Estimates, from a fitted model

For each compound: ML-estimated E_g^dir [eV]; ML-estimated volume per atom [Å³/atom]; ML-estimated energy of formation [eV/atom]
EuS0.92Rh0.08: 1.3 26.3 -2.3
Ba0.45Sr0.55TiO3: 3.7 12.33 -3.5
MgIn2SiAs4: 1.6 25.4 -0.34
Na4ZrS4: 3.6 23.9 -1.5
Sn0.99Sb0.01S2: 2.8 22.9 -0.51
Nd3Gd2Nb3O15: 4.9 13.41 -3.5
Sn0.85Hf0.15O2: 4.0 11.87 -2.3
Cu0.1Ag1.9GeS3: 1.9 21.9 -0.30
Al5AgS8: 3.5 20.7 -1.2
FeSiS3 (R-3): 1.5 18.95 -0.75
BaCo2SnSe6 (R-3): 1.1 24.8 -0.75
CaCe4Cu3O12: 1.8 12.20 -2.8
Yb2Tm3Ga3O12: 3.5 12.68 -3.3
Fe2P5: 0.76 13.49 -0.46
Li3BiS3: 2.5 19.65 -1.1
Bi2Se2.03S0.97: 0.59 27.6 -0.31
Cd0.85Hg0.15Te: 1.1 33.5 -0.45
Li2Te0.05S0.95: 4.8 16.10 -1.5
K3PrBr6: 5.5 36.3 -2.1
Al2NiTe4: 0.9 27.6 -0.50
Al6PbTe10: 1.8 32.2 -0.61
Ca3Ti3BN7: 2.2 12.36 -1.5
In2BH9NO: 4.7 11.14 -0.26
KGdZnSe3: 2.7 27.6 -1.6
Nd4LuSbPd2S11: 1.7 21.3 -1.7
Ba0.7Ni0.3SiO3: 5.0 14.46 -3.1
Cs2AgSbI0.8Br5.2: 2.3 36.6 -1.2
BaYO3: 3.9 16.28 -3.3
MgIr2O5: 0.8 10.85 -1.4
CaBa3Ni3S8O31: 4.9 12.71 -2.0
LaTeBr: 2.0 31.6 -2.0
EuCd1.92Be0.08P2: 1.3 23.2 -0.74